Estimated by a model fitted to DFT

crystal  space group  case  method  pair binding energy (positive = bound) for neutral pair from neutral constituents [eV]
zinc-blende indium phosphide  F4̄3m, No. 216  La–Nb defect pair (La(In)–Nb(In))  ML-estimated HSE06  0.11